ML estimates:

Sc5Si3/InAs (100) contact by ML-r2SCAN meta-GGA → interfacial energy σ -0.56 J m⁻²